Machine-learning estimates, not calculations

Calculations on the I4₁/amd YSi₂ (103)/C2/c Pd₅B₂ (100) interface with ML-predicted r2SCAN+rVV10 yield a work of separation of 2.99 J/m². Calculations on P-4m2 CdZnTe2(100) [zincblende (110)] on F-43m InSb(110) with ML-predicted r2SCAN+rVV10 yield a work of separation of 0.9 J/m².